Estimates, from a fitted model

Columns: ML-estimated band-gap energy [eV]; ML-estimated highest Raman-active frequency [cm⁻¹]; ML-estimated volume modulus [gigapascals]; ML-estimated elastic modulus E [GPa]; ML-estimated thermal conductivity [W/m·K]
Li$_{2}$VBO$_{5}$ is 3.47 1241 60 103 3.96
Ce$_{0.9}$Pr$_{0.1}$P$_{5}$ is 0.51 494 49.9 78 2.96
Ta12Mo0.05W0.95O33 (C2) is 3.86 1033 177 198 3.07
CGa$_{0.02}$MgN$_{1.98}$ is 4.82 2242 89 80 10.3
Er$_{2}$(CrO$_{4}$)$_{3}$ is 2.39 999 57 70 3.42
AgLiZnS$_{2}$ is 2.59 413 57 64 1.12
EuSF is 2.05 340 91 105 2.62
KRhS2 is 1.45 345 72 97 4.53
KSb$_{0.9}$As$_{0.1}$S$_{2}$ is 1.88 358 17.4 22.9 1.05
Li$_{1.5}$As$_{0.1}$Se$_{1.5}$ is 1.79 391 27.6 33.7 1.30
monoclinic Li$_{2}$SiS$_{3}$ (Cc) is 4.18 580 40.3 46.0 4.67
LaTlO$_{2}$ is 2.85 415 64 71 1.80
Cu$_{2}$NiGe$_{0.05}$Sn$_{0.95}$Se$_{4}$ is 1.07 251 61 60 2.10
Zn2Hg3Cl4O3 is 2.85 629 51 38.7 0.86
ordered HgI$_{1.5}$Br$_{0.5}$ is 2.69 205 12.9 15.7 0.409
Li$_{3}$Ta$_{0.6}$B$_{0.076}$Sb$_{0.4}$O$_{4.115}$ is 4.61 834 97 149 1.92
Li0.3Mg0.9Ga0.7Ge1.1N3 is 3.71 835 152 211 10.4
LaTl$_{2}$Cu$_{3}$SiS$_{6}$ is 2.03 523 52 60 0.452
Li2GeSe3 is 2.17 397 31.4 33.5 2.30
Er$_{3}$Tm$_{0.5}$SnSe$_{0.01}$S$_{6.99}$ is 1.76 363 78 90 0.92
CsDySiSb$_{0.4}$S$_{3.6}$ is 2.76 540 27.7 38.2 0.72
DyY$_{3}$WSe$_{9}$ is 0.93 271 63 74 0.95
SO is 3.51 947 9.1 16.5 4.33
Fe$_{1.1}$Ni$_{0.9}$P$_{2}$S$_{6}$ is 1.37 612 32.0 50 3.71
K$_{0.09}$Cs$_{2.91}$Ga$_{3}$Ge$_{7}$S$_{20}$ is 3.25 468 25.1 38.6 0.98
CsGeBiN4 is 2.00 1107 44.8 65 2.40
Tm$_{0.05}$Pr$_{3.95}$Se$_{3}$O$_{4}$ is 1.86 470 82 89 2.36
NaGd2WIO6 is 3.19 870 68 81 1.32
Rb$_{3}$Bi$_{2}$Cl$_{9}$ is 3.02 285 15.3 19.8 0.375
LiAg$_{3}$TiTe$_{4}$ is 1.36 320 27.3 27.1 0.76
Os$_{0.11}$P$_{2}$Ru$_{0.89}$ is 0.89 518 193 337 21.2
Ir$_{0.58}$Rh$_{0.36}$K$_{0.06}$Se$_{1.94}$ is 0.62 263 108 111 3.07